Estimates from a network trained on simulations for known or invented materials

ML-r²SCAN run on BiScO4 in P2/c finished: conduction-band effective mass = 0.46 m_0
ML-r2SCAN+rVV10 run on Si₁₆H₁₄CdN₆S₄ in P1̄ finished: conduction-band effective mass = 1.83 m_0
ML-r2SCAN+rVV10 run on Ra(NH₃)₂I₂ in C2/m finished: conduction-band effective mass = 0.34 m_0
ML-r2SCAN+U+rVV10 run on Na₃Li₃TiI₈ in R3̄m finished: conduction-band effective mass = 6.4 m_0
ML-r2SCAN+rVV10 run on K₅(O₂)Br₃ in C2/m finished: conduction-band effective mass = 0.57 m_0
ML-r2SCAN+U run on BaCrWO6 in C2 finished: conduction-band effective mass = 11.5 m_0
ML-r2SCAN+rVV10 run on C₂₀H₈RuN₆S₈ in P1̄ finished: conduction-band effective mass = 6.2 m_0
ML-r²SCAN run on CdSe in F4̄3m finished: conduction-band effective mass = 0.097 m_0
ML-r2SCAN+rVV10, without spin-orbit coupling, over all directions run on SrRh2O4 in Pnma finished: conduction-band effective mass = 1.18 m_0
ML-r²SCAN run on TiNb₂O₇ in P1̄ finished: conduction-band effective mass = 1.26 m_0
ML-r2SCAN+rVV10 run on Sc₂Ga₂As₆S₁₇ in C2/m finished: conduction-band effective mass = 0.88 m_0
ML-r2SCAN+rVV10 run on SrYAsO in Pmc21 finished: conduction-band effective mass = 0.45 m_0